melt-quenched amorphous Co21Al18Si61 (at.%) by ML-r2SCAN (remark: a learned potential made the glass) => formation energy relative to the pure elements -0.1 eV/atom
amorphous Y50C29Si21 oxide by ML-r2SCAN+rVV10 (remark: a learned potential made the glass) => formation energy relative to the pure elements -3.3 eV/atom
melt-quenched amorphous Si11Sb11Te53Se25 (at.%) by ML-r2SCAN+rVV10 (remark: a learned potential made the glass) => formation energy relative to the pure elements -0.1 eV/atom
melt-quenched amorphous Si0.51La0.49O0.77N0.656 by ML-r2SCAN+rVV10 (remark: a learned potential made the glass) => formation energy relative to the pure elements -2.5 eV/atom